Rough figures, taken from calculations and perturbed at random

| formula | system | method | remark | result |
|---|---|---|---|---|
| monoclinic HfO2 | nearest-neighbour configuration of the F interstitial and the N-on-O substitution | approximate HSE06 | N_O–F_i(+3) can rearrange into a lower defect; the host may rearrange around N_O–F_i(+3); N_O–F_i can rearrange into a lower defect; F_i can rearrange into a lower defect | association energy for N_O(+4) + F_i(-1) → N_O–F_i(+3) 2.76 eV |
| diamond cubic Si | sulfur atom occupying a silicon site beside a nitrogen atom occupying a silicon site | approximate HSE06 | - | binding energy of the 0 complex 2.75 eV |